Formula	Space group	Case	Method	Result
monoclinic CoPd3Se4	P21/m	V(Pd)×, Pd-rich	ML-r2SCAN	change in total magnetic moment 0.01 Bohr magnetons
tetragonal LaAuSe2	P-421m	-	ML-r2SCAN+rVV10 shifted to the HSE06 gap	n_c(589 nm) 3.45
monoclinic InCuTeAuSe4	P21/c	-	ML-HSE06	predicted E_gap with SO coupling 0.08 eV
orthorhombic MgGa4	Immm	-	ML-r2SCAN	ρ_0λ along the best axis 7.4 ×10⁻¹⁶ Ω m²
trigonal ordered Sr0.5Ca0.5CO3 (10-10) surface	P321	from the bulk band edges	ML-r2SCAN	electron affinity 1.46 eV
NaLiMn2Br6	R3	-	ML-r2SCAN+rVV10	formation energy with SOC -1.41 eV per atom
I4/mmm ZrAl3(001) on R-3c LaCuO3(11-20)	-	-	ML-r2SCAN+rVV10	CPD -1.82 eV
Sb3Te	Pm-3n	-	ML-r2SCAN	frequency of the highest phonon mode 140 cm^-1